Machine-learning estimates for known or invented materials (not calculations)

When the (310) surface of Ag16Al13 (I-43m) is calculated with ML-RPBE, the ΔE_CO* (RPBE) is -0.41 eV.

When melt-quenched amorphous Mo–W (50 at.% Mo and 50 at.% W) is calculated with ML-r²SCAN (remark: a learned potential made the glass), the ΔEf is 0.39 eV atom⁻¹.

When Ba10GaFeMo8O30 (P1) is calculated with ML-r2SCAN+U, the hole effective mass mh* is 4.2 m_0.

We ran ML-r²SCAN on the (001) surface of SrIr2B2 (I4/mmm) and found that its work function Φ is 1.87 eV.

When SnS2 monolayer in contact with Au(100) is calculated with ML-r2SCAN+rVV10, the ideal work of separation (unrelaxed) is 0.76 J m⁻².

We ran ML-r2SCAN+rVV10 with HSE06 band edges on MoSe2(0001) covered by CuAlSe2(101), fit 2 and found that its band offset VBM(film) − VBM(substrate) is -0.34 eV.

We ran ML-r2SCAN+rVV10 on glassy Si0.44Ba0.36Al0.2O1.54 (remark: a learned potential made the glass) and found that its density (d) is 3.82 g/cm^3.

When Sb on Sn's site in Ti3Sn7O20 (Cmmm) is calculated with ML-r2SCAN with HSE06 band edges (remark: further charges may be stable), the (+/0) charge transition level above the VBM is 3.09 eV.

We ran an ML model of a learned potential on amorphous Ta30Al30Sr27Si13 oxide and found that its mass per unit volume is 4.93 g/cm^3.

We ran ML-r2SCAN+rVV10 on ThO2(110) with a PrScO3(100) overlayer (remark: this method failed a lab check) and found that its separation work is 1.66 J m⁻².

When glassy Zn0.19Se0.48S0.33 is calculated with ML-r²SCAN (remark: a learned potential made the glass), the low-frequency dielectric constant is 9.0.

We ran ML-RPBE on the (110) surface of Mg8GaAu7Sn8 (F-43m) and found that its DFT-RPBE adsorption energy E_ads of O is -0.49 eV.